Machine-learning estimates, not calculations

wurtzite ZnO, S occupying one O site adjacent to one Al atom in place of a host Zn atom by ML-HSE06 -> binding energy with pair and constituents neutral -0.33 eV
bulk hexagonal BN, W on B's site next to interstitial H by estimated HSE06 -> binding energy in the neutral charge state 4.2 eV
ZB InP, Cd_In-Ga_P pair by ML-estimated HSE06 -> equilibrium binding energy at the conduction band's bottom -0.47 eV
diamond cubic Si [Fd-3m], 1NN complex of a single Mn interstitial with the Pt_Si substitutional defect by estimated HSE06 -> binding energy of the pair in charge state +2 0.9 eV
w-AlN, vacancy of Al next to interstitial N by ML-estimated HSE06 -> energy lowering upon pairing, v_Al(+1) + N_i(+1) → v_Al–N_i(+2) 3.84 eV
tungstenite (WS2) [P63/mmc], interstitial Ni beside a Sr_W substitution by surrogate HSE06 -> energy lowering upon pairing, Sr_W(-1) + Ni_i(+1) → Sr_W–Ni_i(0) 0.99 eV
bixbyite Y2O3, S substituting for O in the first coordination shell of a single Mn interstitial by surrogate HSE06 -> binding energy (attraction positive) for S_O(0) + Mn_i(0) → S_O–Mn_i(0) 0.31 eV
α-quartz SiO2, complex of Fe replacing a Si atom and Y on the Si site by ML-estimated HSE06 -> binding energy for Fe_Si(0) + Y_Si(0) → Fe_Si–Y_Si(0) 1.04 eV
hexagonal GaN, La on Ga's site next to interstitial Na by surrogate HSE06 -> binding energy (positive if they attract) (La_Ga(0) + Na_i(+1) → La_Ga–Na_i(+1)) 0.18 eV
zinc-blende ZnTe, Se_Te substitutional defect and substitutional Cl on the Te site side by side by ML-estimated HSE06 -> binding energy of the +1 complex 0.14 eV
α-Al2O3 [R-3c], V_Al vacancy paired with a Ni interstitial by ML-estimated HSE06 -> defect-pair binding energy for v_Al(0) + Ni_i(+2) → v_Al–Ni_i(+2) 3.61 eV
beta-Si$_3$N$_4$, Si-on-N antisite defect adjacent to a vanadium interstitial by surrogate HSE06 -> E$_{bind}$ (positive if bound) for $\mathrm{Si_{N}}^{×}$ + $\mathrm{vanadium_{i}}^{•}$ → ($\mathrm{Si_{N}}$-$\mathrm{vanadium_{i}}$)$^{•}$ 2.42 eV
β-Ga2O3, C on the O site next to an extra, interstitial F atom by estimated HSE06 -> Fermi-level-dependent binding energy at mid-gap 1.97 eV
cubic In2O3, Sr on In's site next to interstitial F by ML-HSE06 -> equilibrium binding energy at mid-gap 0.27 eV
beta-SiC, 1NN complex of S occupying one C site with the Ni_i defect by ML-predicted HSE06 -> binding energy for S_C(+2) + Ni_i(0) + e⁻ → S_C–Ni_i(+1) 0.11 eV
zircon, ZrSiO4, Al on the Zr sublattice next to the W-on-Zr substitution by ML-HSE06 -> neutral complex dissociation energy 3.5 eV